# Output of a DFT surrogate for known or invented materials

[ML-r2SCAN shifted to the HSE06 gap] NaCaAlSi2O7 (Cmm2): energy at which direct absorption first reaches 10 per micrometre = 8.0 eV